{"formula": "CdBeSn2As4", "sg": "I-4", "xc": "ML-r2SCAN+rVV10", "enthalpy of formation [eV/atom]": -0.19}
{"formula": "BaAg2SnSe4", "sg": "I222", "case": "I_{Se}", "xc": "ML-HSE", "remark": "further charges may be stable", "acceptor ionization energy (0/−1) [eV]": 0.42}
{"formula": "V3Ir", "sg": "Pm-3n", "case": "(100) face", "xc": "ML-r²SCAN", "E_vac − E_F [eV]": 4.32}
{"formula": "β-Ga1.75Al0.25O3/β-Ga2O3 heterojunction, strained to β-AlIn0.5Ga0.5O3 (−201)", "xc": "an ML model of a dielectric-dependent hybrid+SOC", "remark": "this method failed a lab check", "ΔE_c (second layer relative to the first layer) [eV]": -0.16}
{"formula": "Hf", "sg": "P6/mmm", "case": "dilute Au solute", "xc": "ML-r²SCAN", "heat of solution with respect to the pure elemental solute [eV]": -0.45}
{"formula": "Lu2O2(O2)", "sg": "C2/m", "case": "at 300 K", "xc": "ML-r²SCAN", "isotopically pure lattice thermal conductivity [W m-1 K-1]": 20.5}
{"formula": "Ni9Sn16", "sg": "Fm-3m", "xc": "ML-r²SCAN", "shear modulus [GPa]": 38.8}
{"formula": "Sr9In2Ga10Ir", "sg": "Amm2", "xc": "ML-r²SCAN", "enthalpy of formation [eV/atom]": -0.52}
{"formula": "CaMgBe4N4", "sg": "P-1", "xc": "ML-r²SCAN", "estimated electronic band gap [eV]": 3.44}
{"formula": "In2AsP(110) with a Ti5Ge3 overlayer", "xc": "ML-r²SCAN", "energy per unit interface area [J m-2]": 0.33}
{"formula": "TeMoAu2CO7", "sg": "Cmce", "case": "temperature: 300", "xc": "ML-r²SCAN", "average lattice thermal conductivity κ_L at 300 K without isotope scattering (Boltzmann transport equation, r2SCAN) [W m-1 K-1]": 1.36}
{"formula": "Na3AuS2", "sg": "R32", "case": "(10-11) face, from the bulk band edges", "xc": "ML-HSE", "valence band maximum below the vacuum level [eV]": 4.44}
{"formula": "Sr15PbCo8Nb8O48", "sg": "F-43m", "xc": "ML-r2SCAN+U", "effective mass of electrons [m_e]": 2.28}
{"formula": "GeC", "sg": "P6_3mc", "xc": "ML-r²SCAN", "low-frequency dielectric constant": 10.7}
{"formula": "amorphous Si0.8Sr0.2O1.54N0.17 on GaN", "xc": "ML-r2SCAN with hybrid band edges", "remark": "a learned potential made the glass; this method failed a lab check", "electron tunneling barrier [eV]": 3.21}
{"formula": "tetragonal NdOBr(001) grown on tetragonal Sr3SiO5(100)", "xc": "ML-r2SCAN+rVV10", "remark": "this method failed a lab check", "ideal work of separation [J m-2]": 0.29}